Calculated results with some random noise added

- monoclinic HfO2, Ba_Hf-S_O complex: approximate HSE06 (remark: the host may rearrange around Ba_Hf(0)) neutral complex dissociation energy 3.41 eV
- 4H-SiC, Cl on C's site next to P on Si's site: approximate HSE06 (remark: Cl_C–P_Si(+4) may not be converged) complex binding energy with E_F at the valence band's top -2.17 eV
- wurtzite AlN, Ca on Al's site next to Ca on Al's site: approximate HSE06 binding energy of the pair in charge state -2 -0.78 eV